| Crystal | Symmetry | Functional | Elastic modulus (E) [GPa] |
|---|---|---|---|
| YAl2O3F3 | P-1, #2 | ML-r2SCAN+rVV10 | 197 |
| NbO2F | Pnma, #62 | ML-r2SCAN+D4 | 107 |
| K2Tl3GaI6 | C2/m, #12 | ML-r2SCAN+rVV10 | 17.3 |
| Sr2PtO4 | I4_1/acd, #142 | ML-r2SCAN+rVV10 | 139 |
| ThMnNiH2 | P6_3/mmc, #194 | ML-r2SCAN | 129 |
| Y4ZrMn3Cr2Au | I4mm, #107 | ML-r2SCAN | 89 |
| Y3Al6Ge | Cmmm, #65 | ML-PBEsol | 114 |
| KPd4Cu | P-6m2, #187 | ML-r2SCAN | 109 |
| Sc3Ni2Os4 | Cmcm, #63 | ML-r2SCAN | 198 |
| AlRhMn3 | Cmmm, #65 | ML-r2SCAN | 154 |
| Ta4Ru5Ga | P4/mmm | ML-r2SCAN | 213 |
| V2Co3Zn | P4/mmm | ML-r2SCAN | 241 |